Machine-learning estimates, not calculations

LiTaO3 (space group R3c), +2 state of interstitial W atoms, rhombohedral | estimated r2SCAN | activation energy for migration 1.96 eV
h-BN (space group P63/mmc), Li occupying one B site and Al substituting for B on neighbouring sites | estimated HSE06 (remark: shallow levels aren't counted) | transition level for 0/-1 relative to the VBM 2.27 eV
4H-SiC, Ge-on-Si substitution in the first coordination shell of O at a site normally held by Si | ML-estimated HSE06 (remark: shallow levels aren't counted) | E(+2/+1) − E_VBM 0.62 eV
monoclinic ZrO2, Ta_Zr-Ti_Zr pair | ML-estimated HSE06 (remark: shallow levels aren't counted) | transition level above valence band (+2/+1) 0.21 eV